Output of a DFT surrogate for possibly hypothetical materials:

When LiMgBeAl₂PTe₄ (P2₁) is calculated with ML-r2SCAN meta-GGA, the effective mass of a hole (m*h) is 0.9 m₀.

We ran ML-r2SCAN meta-GGA on Zn₂HfSnW₂O₁₂ (P2₁2₁2) and found that its effective mass of a hole (m*h) is 5 m₀.

When Cs₂TlHg₂F₇ (Pm) is calculated with ML-r2SCAN meta-GGA, the effective mass of a hole (m*h) is 1.6 m₀.

When Hf₃Ga₂Sn₂Rh₆Se₃O₁₉ (P1̄) is calculated with ML-r2SCAN+rVV10, averaged at 300 K, the mean hole effective mass mh* is 3 m₀.

When Ba3AsI3 (C2/m) is calculated with ML-r2SCAN+rVV10, the effective mass of a hole (m*h) is 3 m₀.

When FrCs₇K₈In₁₆Po₃₂ (I422) is calculated with ML-r2SCAN+rVV10, the effective mass of a hole (m*h) is 0.8 m₀.

We ran ML-r2SCAN meta-GGA on LaV₂O₆(IO₃) (Pbcm) and found that its effective mass of a hole (m*h) is 5 m₀.

When CsLa₂F₇ (Cmmm) is calculated with ML-r2SCAN meta-GGA, the effective mass of a hole (m*h) is 6 m₀.

We ran ML-r2SCAN+rVV10 on Si₂BP (I4̄2d) and found that its effective mass of a hole (m*h) is 0.4 m₀.

When K₃NaY₂F₁₀ (Pmc2₁) is calculated with ML-r2SCAN meta-GGA, the effective mass of a hole (m*h) is 19 m₀.

We ran ML-r2SCAN meta-GGA on FeAl2(V2S7)2 (P21/c) and found that its effective mass of a hole (m*h) is 6 m₀.

When SrPrInS₄ (Pnma) is calculated with ML-r2SCAN+rVV10, the effective mass of a hole (m*h) is 1.1 m₀.